A (001) slab of YSc2AsTe3 in P21/m was studied in an ML model of the study of adsorption in HSE06+D4 (starting from r²SCAN's structures), where its adsorption energy of H by HSE06+D4 equals 0.7 eV. Within ML-r²SCAN+rVV10, Sr2ZnSe3 in Cc is found to have a mean lattice thermal conductivity with one isotope of each element at 300 K by the Boltzmann equation in r2SCAN of 1.0 W/(m K).